formula & symmetry & case & functional & remark & result \\
\hline
monoclinic Ac$_{5}$Np$_{10}$Te$_{2}$PS$_{12}$ & Cm, #8 & - & ML-PBEsol & - & modulus of elasticity in shear 37.6 GPa \\
LuAl5Ni2IrO12 & R-3m & - & ML-r2SCAN & - & predicted bandgap energy 0.08 eV \\
Fm-3m Au(100) on I4/mmm Bi2O2Te(101) & - & - & ML-r²SCAN+rVV10 with HSE06 band edges & this method failed a lab check & Schottky barrier height for electrons -0.29 eV \\
tetragonal Cs$_{2}$KYH$_{4}$F$_{2}$ & I4/mmm, #139 & - & ML-r²SCAN, averaged at 300 K, over all directions & - & direction-averaged hole mass 0.99 m_e \\
Rh(001)–baddeleyite-structured ZrO$_{2}$(001) interface & - & - & ML-r²SCAN+rVV10 with HSE06 band edges & - & Schottky barrier height for electrons 1.76 eV \\
Y3NiGa3Ge2 & P-62m & - & ML-r2SCAN & without LO-TO splitting & ω$_{max}$(Γ) 243 cm⁻¹ \\
Si$_{15}$As$_{13}$Te$_{72}$ glass & - & - & ML-r²SCAN+D3 & a learned potential made the glass & formation energy 0.07 eV atom⁻¹ \\
MnFeTe2 & P-4m2 & (001) surface & ML-r2SCAN & - & valence band maximum below the vacuum level 5.01 eV \\
orthorhombic Ti$_{11}$Si$_{5}$ & Amm2, #38 & (111)-oriented surface & ML-r2SCAN & - & surface energy per unit area 2.16 J/m² \\
kesterite AgCuZnSnSe$_{4}$ & - & antimony at the tin position (Sb$_\text{Sn}$), defect formation energy minimized over growth conditions & ML-r²SCAN+rVV10 with HSE06 band edges & further charges may be stable & defect formation energy E^f for a mid-gap Fermi level 0.70 eV \\
monoclinic KLiF$_{2}$ & C2/c, #15 & - & ML-HSE06 & - & predicted bandgap energy 8.97 eV \\
orthorhombic Ca$_{2}$Tl$_{4}$W$_{3}$O$_{13}$ & C222$_{1}$, #20 & - & ML-r²SCANh & - & high-frequency dielectric constant 4.38 \\
tetragonal VNiCo$_{2}$ & I4/mmm, #139 & - & ML-r2SCAN & - & enthalpy of formation -0.10 eV atom⁻¹ \\
orthorhombic In$_{4}$As$_{3}$P & Pmm2, #25 & (112)-oriented surface & ML-r²SCAN+rVV10 & - & surface energy per unit area 0.75 J/m² \\
rhombohedral Zn$_{2}$Pt$_{3}$Hg$_{2}$Bi$_{4}$ & R$\bar{3}$m, #166 & - & ML-r2SCAN & - & modulus of elasticity in shear 14.2 GPa \\
monoclinic MgCdP$_{4}$ & Pc, #7 & Cd–Mg exchange defect, charge: 0 & ML-r²SCAN+rVV10 & - & antisite pair formation energy (nearby sites) 0.00 eV \\